Surrogate-model predictions

Compound	Functional	Remark	Work of separation [J/m²]
Pd3B(001) (Pnma) covered by Co2MnSi(110) (Fm-3m)	estimated r2SCAN+rVV10	-	3.69
ThRh3(111) (Pm-3m) covered by NbGe2(0001) (P6222)	estimated r2SCAN+rVV10	-	3.81
Ta2Si(101) (I4/mcm) covered by TiC(100) (Fm-3m)	estimated r2SCAN+rVV10	-	3.55
Ag2O3(110) (Fdd2) covered by IrGe(001) (Pnma)	estimated r2SCAN+rVV10	this method failed a lab check: work of separation	3.68